Formula; Space group; System; Method; Work function [eV]
scandium; Im-3m; (321)-oriented surface; ML-r2SCAN meta-GGA; 3.3